A fitted model's guesses.

1. CsPdO6 (P-1): ML-r2SCAN+U rigidity modulus 9.1 GPa
2. ThSiTe (I4/mmm): ML-r²SCAN rigidity modulus 46.3 GPa